Machine-learning estimates for possibly hypothetical materials (not simulated directly):

With ML-r²SCAN, we obtain for LaNiGa (space group #14) a compression modulus of 73 GPa.

Calculations on CrRhPd6 (space group Fm-3m) with ML-r²SCAN yield a compression modulus of 184 GPa.

With ML-r2SCAN+rVV10, we obtain for YGa₉Sb₃As₄P₇ (space group #14) a compression modulus of 73 GPa.

With ML-r²SCAN, we obtain for MnPdPtCu (space group #119) a compression modulus of 176 GPa.